AlCoGeTi (space group F-43m, No. 216) was studied in ML-r2SCAN, quasi-harmonic to first order, where its r²SCAN orientation-averaged coefficient of linear thermal expansion at room temperature equals 11.1 ppm/°C. B₅Ga₅PoSSc₇ (space group P3, No. 143) was studied in ML-r2SCAN, quasi-harmonic to first order, where its r²SCAN orientation-averaged coefficient of linear thermal expansion at room temperature equals 11.0 ppm/°C. Within ML-r2SCAN, quasi-harmonic to first order, Al₄Fe₂Ni₇O₂Pt₂ (space group R3m, No. 160) is found to have a r²SCAN orientation-averaged coefficient of linear thermal expansion at room temperature of 10.5 ppm/°C. Within ML-DFT (r2SCAN), copper bismuth oxide (Bi₂CuO₄) (space group I4/mmm, No. 139) is found to have an orientation-averaged linear expansion coefficient α(300 K) of 12.2 ppm/°C.